Properties predicted by machine learning for known or invented materials (not calculations):

When O16 Rb1 Sc1 Sn7(001) in P1, #1 is calculated with ML-r²SCAN, the surface energy is 0.56 J/m².